ML-r2SCAN with HSE06 band edges predicts that Ta on Zn's site in ScZnAsO (space group P4/nmm) (remark: further charges may be stable) has a (+/0) thermodynamic transition level above the valence band edge of 0.96 eV.
ML-HSE06 on a learned potential's paths predicts that migration of the Sr vacancy in SrCr₂O₆ (space group P3̄1m) (ion charge: 2, path: the easiest) has a migration energy of 1.80 eV.
ML-r2SCAN+rVV10 predicts that LaCuTeSe (space group C2/c) has a K0 of 60 GPa.
ML-r2SCAN with HSE06 band edges predicts that the Y_{Ba} defect in Sr₂BaWO₆ (space group P2₁/c) (in the growth environment that most promotes this defect) (remark: further charges may be stable) has an E_form (EF at midgap) of -0.82 eV.
ML-HSE06 with spin-orbit coupling where it matters, averaged at 300 K, over all directions gives CsF (space group P4/nmm) a direction-averaged hole mass from HSE06 of 2.47 mₑ.
ML-r²SCAN gives Zn₃In₈HgTe₄Se₁₂ (space group P1̄) a static dielectric constant ε0 of 11.9.
ML-r²SCAN gives LaTi₅V₄O₂₀ (space group P2₁) a conduction-band effective mass of 7.6 mₑ.
ML-r2SCAN with hybrid band edges gives Si covered by Si₀.₇Al₀.₃N₁.₂₃ (remark: a learned potential made the glass; this method failed a lab check) an electron barrier from Si into Si₀.₇Al₀.₃N₁.₂₃ of 1.42 eV.